CsCr3O5 (C2/m) / ML-r2SCAN meta-GGA / vibrational contribution to the free energy at 1000 K -200 meV/atom
Si10H7ClN2Se2 (P21, No. 4) / ML-r2SCAN+rVV10 / estimated dE_g^dir/d ln V 1.5 eV
Ba4GeAs4 (P-43n), at 300 K / ML-r2SCAN+rVV10 / lattice contribution to the thermal diffusivity 1.1 mm²/s
non-crystalline 57Bi2O3·31Al2O3·12La2O3 / ML-r2SCAN with HSE06's shift (remark: a learned potential made the glass; this method failed a lab check) / n (λ = 633 nm) 2.18
BaBAsS4 (Pnma, No. 62) / ML-r2SCAN and r2SCAN+rVV10 / optical birefringence 0.40
Hf2VSb3 (R-3m, No. 166) / ML-r2SCAN meta-GGA / reflectance (λ = 550 nm) 48 %
Co3Ir7 (C2/m, No. 12) / ML-r2SCAN meta-GGA / vl 5.3 km s⁻¹
Ba9LiUP2S9 (Cm, No. 8) / ML-r2SCAN+rVV10 and PBEsol+U / frequency ω of the strongest infrared-active mode 190 1/cm
RuTiON2 (P21, No. 4) / ML-r2SCAN shifted to the HSE06 gap / birefringence at 589 nm 0.9
I4/mmm TiAl3(001) on P4mm BaTiO3(100) / ML-r2SCAN+rVV10 / shortest interfacial contact distance 1.9 Å
Y6GaTe3Mg2 (C2/m) / ML-r2SCAN+rVV10 / interband ε2 at 1.25 eV 18
K3TlIn2I6 (C2/m, No. 12) / ML-r2SCAN+rVV10 / magnetization M 0.00 μ_B/atom
Ba2CaP2 (Cmc21, No. 36) / ML-r2SCAN and r2SCAN+rVV10 / optical birefringence 0.06
CaGa2SnO6 (R-3, No. 148) / ML-r2SCAN meta-GGA / estimated dE_g^dir/d ln V -5.7 eV
La6V6Zn3Ga4Ag2 (C2/m, No. 12) / ML-r2SCAN meta-GGA / C12 45 GPa
Ta8Ga4Co8GeSb3 (C2/m) / ML-r2SCAN+rVV10 / CIE L* 77
Ba2Ni2AlF11 (P32, No. 145) / ML-r2SCAN+U / hole density-of-states effective mass 21 m₀
Ni3Mo4O15 (P-1, No. 2) / ML-r2SCAN+U shifted to the HSE06 gap / double refraction at long wavelengths 0.08
NiBe2S4 (Cm, No. 8) / ML-r2SCAN shifted to the HSE06 gap / 589 nm refractive index 3.2
InBrI2 (P-1, No. 2) / ML-r2SCAN+rVV10 shifted to the HSE06 gap / E_onset (direct absorption, α = 10/μm) 3.5 eV
La2IrZn2 (C2/m, No. 12) / ML-r2SCAN meta-GGA / spectral width of the hyperbolic regime 0.00 eV
Ac2Te3 (Pnma, No. 62) / ML-r2SCAN+rVV10 / bulk modulus B 48 GPa
LiBaGe2 (Pnma) / ML-r2SCAN meta-GGA / interband ε2 at 1.5 eV 9
Na6Sn3Br3F16 (C2/c) / ML-r2SCAN shifted to the HSE06 gap / long-wavelength refractive index 1.58
Rb2SrBr4 (C2/m, No. 12) / ML-r2SCAN+rVV10 / binding energy per atom relative to free atoms (SOC included) 3.4 eV/atom
BaAu4Ir (C2/m, No. 12) / ML-r2SCAN meta-GGA / interband ε2 at 0.5 eV 40
La2Th2Zn3SiRh2Au4 (Cm, No. 8) / ML-r2SCAN meta-GGA / Poisson ratio 0.37
Sr6ThO8 (Fm-3m, No. 225) / ML-HSE06 hybrid DFT / estimated direct gap Eg^dir 5.1 eV
Y4Co12Ge (Im-3m) / ML-r2SCAN meta-GGA / interband ε2 at 3 eV 15
SnTe3O8 (Ia-3, No. 206) / ML-r2SCAN meta-GGA / cohesive energy Ec 4.0 eV/atom
Ni2WAl (Fm-3m, No. 225) / ML-r2SCAN meta-GGA / energy of the lowest plasmon mode 19 eV
BiCoO3 (bismuth cobaltate) (P21/c, No. 14) / ML-r2SCAN meta-GGA / universal anisotropy 1.3